At the ML-hybrid DFT (HSE06) level, a monoclinic KO<sub>6</sub>Pr<sub>2</sub>Sb(001) slab in P2<sub>1</sub>/c (from the bulk band edges) (remark: 4f levels left out) shows an ionization energy of 4.98 eV.

At the ML-hybrid DFT (HSE06) level, the (101) surface of Bi2S3 in Pnma (from the bulk band edges) shows an ionization energy of 6.47 eV.

At the ML-hybrid DFT (HSE06) level, a monoclinic Ni<sub>2</sub>O<sub>5</sub>Sc<sub>2</sub>(110) slab in C2 (from the bulk band edges) shows an ionization energy of 6.02 eV.

According to ML-hybrid DFT (HSE06), a rhombohedral Nb<sub>2</sub>O<sub>11</sub>S<sub>2</sub>(0001) slab in R-3m (from the bulk band edges) has an ionization energy of 10.12 eV.

At the ML-DFT (r2SCAN) level, a monoclinic MnO<sub>3</sub>Rb<sub>3</sub>(010) slab in P2<sub>1</sub>/c (from the bulk band edges) shows an ionization energy of 1.96 eV.

At the ML-hybrid DFT (HSE06) level, a rhombohedral HO<sub>4</sub>PZr(11-20) slab in R-3 (from the bulk band edges) shows an ionization energy of 8.69 eV.

At the ML-DFT (r2SCAN) level, a monoclinic NiO<sub>7</sub>Ti<sub>3</sub>(010) slab in C2/m (from the bulk band edges) shows an ionization energy of 6.76 eV.

At the ML-r2SCAN+rVV10 level, a triclinic CuRbSeTe<sub>2</sub>U(001) slab in P-1 (from the bulk band edges) shows an ionization energy of 2.86 eV.